According to ML-DFT-r2SCAN, Na5Ca3Pd (P-62m) has a shear modulus G of 5.9 GPa.